Rough figures, taken from calculations and perturbed at random.

This section concerns cadmium substituted for gallium or indium at the interface between In0.25Ga0.75N and the GaN(0001) substrate (at a coverage of 2.85 × 10¹⁴ atoms cm⁻²) (remark: a nearly equal site gives another shift), whose shift in band alignment of In0.25Ga0.75N with respect to GaN in approximate DFT-r2SCAN is 0.2 eV.
For the change in the band offsets of Si0.5Ge0.5 relative to Ge of interstitial O at the Si0.5Ge0.5/Ge(001) interface (at a coverage of 1.55 × 10¹⁴ atoms cm⁻²) (remark: the alloy is an ordered stand-in), approximate DFT-r2SCAN yields about 0.05 eV.
Turning to an interstitial hydrogen atom at the interface of AlN grown on (0001)-oriented GaN (at a coverage of 2.85 × 10¹⁴ atoms cm⁻²), the approximate DFT-HSE06 shift in band alignment of AlN with respect to GaN amounts to about -0.2 eV.
We report the approximate DFT-HSE06 change in the band offsets of Si0.5Ge0.5 relative to Si for nitrogen occupying Ge or Si lattice sites at the interface of Si0.5Ge0.5 on (110)-oriented silicon (at a coverage of 1.19 × 10¹⁴ atoms cm⁻²) (remark: another sort of site lies lower; the alloy is an ordered stand-in) as 0.0 eV.
If approximate DFT-r2SCAN is used for P in place of N at the interface of Al0.25Ga0.75N on GaN(0001) (2.85×10¹⁴ per cm²), the resulting shift in band alignment of Al0.25Ga0.75N with respect to GaN is -0.18 eV.
With exchange and correlation described by approximate DFT-HSE06, the change in the band offsets of GaP relative to Si for Pb in place of Si at the interface of GaP on Si(001) (1.69×10¹⁴ per cm²) is about 0.13 eV.
For GaAs on Ge(001) with Se incorporated on Ge sites at the interface (at a coverage of 0.78 × 10¹⁴ atoms cm⁻²), approximate DFT-r2SCAN gives the change in the band offsets of GaAs relative to Ge as 0.2 eV.
